ML-r²SCAN+U predicts that AgMnAs2O7 (P21/c) has a hole mass of 7.2 m_e.

ML-r²SCAN predicts that CrF8Na3Se3Y3 (R-3m) has a hole mass of 4.5 m_e.

ML-r²SCAN+rVV10 predicts that CH6HfI3N3 (P21/c) has a hole mass of 2.23 m_e.

ML-r²SCAN+rVV10 gives C7H6MoAs4 (C2/c) a hole mass of 2.87 m_e.

ML-r²SCAN+rVV10 predicts that FNiS2Sb (C2/m) has a hole mass of 1.21 m_e.

ML-r²SCAN predicts that Ce2O6Tl (P-31m) has a hole mass of 2.19 m_e.

ML-r²SCAN predicts that RhGaF5 (Immm) has a hole mass of 4.1 m_e.

ML-r²SCAN+rVV10 predicts that O3TeTl2 (C2/m) has a hole mass of 1.53 m_e.

ML-r²SCAN+U predicts that GaTaWO6 (P42nm) has a hole mass of 5.9 m_e.

ML-r²SCAN+U+rVV10 gives BrF5MnRb2 (I4mm) a hole mass of 3.9 m_e.

ML-r²SCAN+U predicts that F8Sr2U (C2/m) has a hole mass of 34 m_e.

ML-r²SCAN+rVV10 gives B3H8OP10 (P-1) a hole mass of 2.65 m_e.

ML-r²SCAN+U gives NiO12P3V2 (P-1) a hole mass of 11.4 m_e.

ML-r²SCAN predicts that Gd2S4Zn (C2/m) has a hole mass of 0.99 m_e.

ML-r²SCAN gives LiZrCrS4 (Imma) a hole mass of 1.28 m_e.

ML-r²SCAN predicts that CaNbO7Si2 (C2) has a hole mass of 19.4 m_e.